# Values estimated by a neural network for materials that may not exist (not first-principles results)

According to ML-HSE06+D3, Al8 As1 P6 Sb1 [P4/mmm] has a predicted band gap of 0.8 eV.

According to ML-r2SCAN meta-GGA, crystalline Zr₃Sb on top of amorphous Al₂O₃ (remark: a learned potential made the glass; this method failed a lab check) has an effective work function of 3.6 eV.

According to ML-r²SCAN+rVV10, C2/m NbAs2(001) on P-3m1 Cs2PtC2(10-10) (remark: this method failed a lab check) has a work of separation of 0.6 J/m².

According to ML-r2SCAN meta-GGA, a dilute Zn solute in Ir [Im-3m] has a heat of solution from its element of -0.2 eV.

According to ML-r²SCAN with HSE06 band edges, NbN in contact with SiGe (001) (remark: this method failed a lab check) has an electron barrier of 0.9 eV.

At the ML-r²SCAN+rVV10 level, melt-quenched amorphous Ta₂₁.₁Al₁₀.₄O₆₈.₅ (remark: a learned potential made the glass) shows a formation energy of -3.1 eV/atom.

According to ML-r2SCAN meta-GGA, Ba4 Hf3 O12 Sn1 [P1̄] has a static dielectric constant of 29.

At the ML model of the study of a defect (r²SCAN, against HSE06's band edges) level, hydrogen in an interstitial position in YAlO₃ perovskite (remark: further charges may be stable) shows a defect's formation energy in mid-gap, under the growth that favours it of 2.4 eV.